# Output of a DFT surrogate for real and hypothetical materials (not first-principles results)

Mg2Be4P3N9 (space group R3); ML-r2SCAN; CBM effective mass 0.69 m₀
RaZnF4 (space group I41/a); ML-r2SCAN; CBM effective mass 0.52 m₀
SrScO2Cl (space group C2/m); ML-r2SCAN; CBM effective mass 1.59 m₀
KCa2ReN4 (space group P21); ML-r2SCAN; CBM effective mass 2.09 m₀
BaCa2As2 (space group P-3m1); ML-r²SCAN+rVV10; CBM effective mass 0.66 m₀
Tl4NaNp3O12 (space group Im-3m); ML-r2SCAN; CBM effective mass 4.9 m₀
Fr2NaLuI6 (space group Fm-3m); ML-r²SCAN+rVV10; CBM effective mass 1.02 m₀
ordered In0.125Al0.875P (space group F-43m); ML-r²SCAN+rVV10; CBM effective mass 0.40 m₀